Learned estimates of DFT results for known or invented materials (not simulated directly):

With ML-r2SCAN+rVV10, we obtain for orthorhombic CsRb₂InAs₂ in Ibam (temperature: 300) an isotope-pure κ_ph at T = 300 K, averaged over directions (BTE, r2SCAN) of 0.61 W/(m·K).

With ML-DFT (r2SCAN), we obtain for cubic GeC in F4̄3m an isotope-pure κ_ph at T = 300 K, averaged over directions (BTE, r2SCAN) of 323 W/(m·K).

With ML-r2SCAN+rVV10, we obtain for tetragonal La₂Ti₃Cd₃S₁₃ in I4/mmm (temperature: 300) an isotope-pure κ_ph at T = 300 K, averaged over directions (BTE, r2SCAN) of 1.24 W/(m·K).

Calculations on monoclinic BaCo₂GeO₆ in C2/m (temperature: 300 K) with ML-r2SCAN+U+rVV10 yield a lattice thermal conductivity without isotope scattering of 15.7 W/(m·K).

With ML-DFT (r2SCAN), we obtain for KAl3SnSb2 in Pnnm (temperature: 300) an isotope-pure κ_ph at T = 300 K, averaged over directions (BTE, r2SCAN) of 3.20 W/(m·K).

Calculations on orthorhombic MgNiZrO₄ in Pmma (temperature: 300 K) with ML-r2SCAN+U yield a lattice thermal conductivity without isotope scattering of 12.4 W/(m·K).

With ML-DFT (r2SCAN), we obtain for monoclinic Ba₂BiSbO₆ in C2/m (temperature: 300 K) a lattice thermal conductivity without isotope scattering of 1.58 W/(m·K).

Calculations on triclinic TlCu₃In₆SiS₁₃ in P1 (temperature: 300) with ML-r2SCAN+rVV10 yield an isotope-pure κ_ph at T = 300 K, averaged over directions (BTE, r2SCAN) of 0.51 W/(m·K).

With ML-DFT (r2SCAN), we obtain for triclinic Mg₁₂Sc₇Ag₃Pb₂S₂₆ in P1̄ an isotope-pure κ_ph at T = 300 K, averaged over directions (BTE, r2SCAN) of 1.37 W/(m·K).

Calculations on Tl5Cd3Sb3Se10 in R3m with ML-r2SCAN+rVV10 yield an isotope-pure κ_ph at T = 300 K, averaged over directions (BTE, r2SCAN) of 0.37 W/(m·K).

Calculations on orthorhombic LaSSe in Cmce (temperature: 300) with ML-DFT (r2SCAN) yield an isotope-pure κ_ph at T = 300 K, averaged over directions (BTE, r2SCAN) of 2.15 W/(m·K).

With ML-DFT (r2SCAN), we obtain for rhombohedral NaZnInSeS₂ in R3m (temperature: 300) an isotope-pure κ_ph at T = 300 K, averaged over directions (BTE, r2SCAN) of 3.5 W/(m·K).

With ML-r2SCAN+rVV10, we obtain for CaInScTe4 in I-4 (at 300 K) a lattice thermal conductivity without isotope scattering of 0.58 W/(m·K).

With ML-DFT (r2SCAN), we obtain for triclinic IrTa₃Sb₁₂O₃₂ in P1 an isotope-pure κ_ph at T = 300 K, averaged over directions (BTE, r2SCAN) of 2.15 W/(m·K).

With ML-DFT (r2SCAN), we obtain for monoclinic SrCa₂Al₆S₁₂ in P2₁ (temperature: 300) an isotope-pure κ_ph at T = 300 K, averaged over directions (BTE, r2SCAN) of 0.85 W/(m·K).

With ML-DFT (r2SCAN), we obtain for trigonal ZrHf₂O₆ in P3̄1m (temperature: 300 K) a lattice thermal conductivity without isotope scattering of 10.3 W/(m·K).